NbSn2/6H-SiC(000-1) contact
functional: ML-r2SCAN with HSE06 band edges
remark: this method failed a lab check
hole barrier: 1.20 eV